Values estimated by a neural network for real and hypothetical materials

Within ML-r²SCAN, Dy5Ca3Se8 (No. 166) is found to have an imaginary dielectric function ε2 (interband only) at 1.5 eV of 2.12. YPdGeAl2 (I4mm) was studied in ML-r²SCAN, where its imaginary dielectric function ε2 (interband only) at 1.5 eV equals 25.8. CoSi7NiSb18Mo28 (No. 140) was studied in ML-r²SCAN, where its imaginary dielectric function ε2 (interband only) at 1.5 eV equals 27.7. Within ML-r²SCAN, Rh4Pd4Ag3Fe2Al3 (No. 166) is found to have an imaginary dielectric function ε2 (interband only) at 1.5 eV of 28.3.